{"compound": "MgIr₅Al₄", "space_group": "P4/mmm", "method": "ML-DFT (r2SCAN)", "inverse volume compressibility [GPa]": 228}
{"compound": "NpSb₂O₆", "space_group": "C2/m", "method": "ML-r2SCAN and r2SCAN+rVV10", "highest infrared-active longitudinal optical mode frequency [1/cm]": 798}
{"compound": "Zn3Cd12In14Te20O15", "space_group": "P21/c", "system": "(10-1) surface", "method": "ML-r2SCAN+rVV10", "direction-averaged surface stress (tensile positive) [N/m]": 0.35}
{"compound": "KBa₄NaRe₂O₁₂", "space_group": "Fm-3m", "method": "ML-DFT (r2SCAN)", "⟨ω_ph⟩ [1/cm]": 302}
{"compound": "Ti₃TlC₂", "space_group": "P6₃/mmc", "method": "ML-DFT (r2SCAN)", "mean atomic volume [Å^3/atom]": 13.6}
{"compound": "YZnSb", "space_group": "P6₃mc", "method": "ML-DFT (r2SCAN)", "interband ε_2 at 1 eV": 15.2}
{"compound": "Nb₁₂RuSn₃", "space_group": "Pmmm", "method": "ML-DFT (r2SCAN)", "C_abs/V of a small sphere in water (700–1350 nm) [μm²/μm³]": 3.17}
{"compound": "tetragonal Si₃Ge (210) [diamond structure (310)]/hexagonal WSe₂ (0001)", "method": "ML-r2SCAN+rVV10 with HSE06 band edges", "band offset CBM(Si₃Ge) − CBM(WSe₂) [eV]": -0.45}
{"compound": "V₁₂CuAl₃", "space_group": "Pmmm", "method": "ML-DFT (r2SCAN)", "spin polarisation at the Fermi level [%]": -6}
{"compound": "TlAlSe₂", "space_group": "I4/mcm", "method": "ML-r2SCAN shifted to the HSE06 gap + spin-orbit coupling", "refractive index n in the crystallographic c direction at λ = 589 nm": 3.30}
{"compound": "Ca₂TeO₅", "space_group": "C2", "method": "ML-hybrid DFT (HSE06)", "predicted E_g^dir (with SOC) [eV]": 4.52}
{"compound": "Rb₃Ta₂OF₁₀", "space_group": "I4₁/a", "method": "ML-r2SCAN+rVV10", "valence-band hole effective mass within the ab plane [m_0]": 44}